ML-r2SCAN+U and HSE06 gives AlF₂₈Fe₃Mn₄ [P2₁/c, No. 14] an optical permittivity ε_opt of 2.64.
ML-DFT-r2SCAN predicts that Ba₂Ca₉O₁₉Rb₄Si₃ [P-1, No. 2] has an optical dielectric constant calculated with r2SCAN of 3.11.
ML-DFT-r2SCAN predicts that BaCrO4 [I41/a] has an optical permittivity ε_opt of 3.53.
ML-DFT-HSE06 predicts that Zn2VO3(PO4) [Cm] has an optical permittivity ε_opt of 3.67.
ML-r2SCAN and HSE06 predicts that CaV₂O₆ (calcium metavanadate) [R-3, No. 148] has an optical permittivity ε_opt of 4.12.
ML-DFT-HSE06 predicts that CaF₆MgSn [P-31c, No. 163] has an optical permittivity ε_opt of 2.41.
ML-r2SCAN+rVV10 and HSE06 predicts that AgN2S2O6F6 [P-1] has an optical permittivity ε_opt of 2.65.
ML-r2SCAN and HSE06 predicts that CuO₇P₂Sr [P2₁/c, No. 14] has an optical permittivity ε_opt of 2.78.
ML-DFT-HSE06 gives Ba₂MgO₃ [P-3m1, No. 164] an optical permittivity ε_opt of 3.75.
ML-r2SCAN and r2SCAN+rVV10 predicts that Cd₄Hf₃Se₆Te₄ [C2, No. 5] has an optical permittivity ε_opt of 8.4.
ML-r2SCAN+U and HSE06 predicts that F₅InKRb [Pnma, No. 62] has an optical permittivity ε_opt of 1.99.
ML-DFT-HSE06 gives Au₂Ba₂O₁₀Sr₇ [I-43m, No. 217] an optical permittivity ε_opt of 3.95.